Surrogate-model predictions

ML-estimated HSE gives the Be(i)-Fe(i) complex in GaN an E_bind for Fermi level at the conduction band minimum (positive if bound) of 0.6 eV.